Estimates, from a fitted model

# ML-estimated static dielectric constant; ML-estimated band-gap energy [electron volts]; ML-estimated fusion temperature [K]; ML-estimated Debye temperature [K]; ML-estimated room-temperature thermal conductivity [W/(cm K)]
Mn3Nb2O8 | 18.7 2.70 1700 460 0.0269
AgRhS$_2$ | 14.6 1.09 1300 230 0.0294
Cd$_2$O$_3$ | 11.2 2.44 1300 320 0.0489
Fe$_2$PBrO$_4$ | 7.4 3.23 1300 370 0.0259
Pr$_{1.8}$Nd$_{0.2}$O$_3$ | 23.8 4.30 2300 360 0.0199
ZnBi$_2$O$_4$ | 23.6 2.55 1100 240 0.0160
Li$_2$SnSiO$_5$ | 8.2 5.49 1600 550 0.0362
CeTiNbO$_6$ | 38.4 2.31 2000 450 0.0221
Zn0.34Co2.66O4 | 11.0 1.67 1800 550 0.090
NiHfTa2O8 | 24.6 3.54 2100 450 0.0280
Cs$_2$BaTm$_2$P$_2$O$_{10}$ | 11.5 6.11 1800 340 0.0133
orthorhombic NaPO$_2$ (Imm2, no. 44) | 5.9 5.47 810 390 0.0298
SmTiNbO6 | 33.5 3.54 2000 480 0.0205
LiNbNiSe$_4$ | 18.2 0.66 1100 230 0.0134
Nd0.96Sm0.04ClO | 12.7 4.61 1800 320 0.0248
BaSnGe$_{2.6}$Si$_{0.4}$O$_9$ | 8.6 4.75 1700 410 0.0250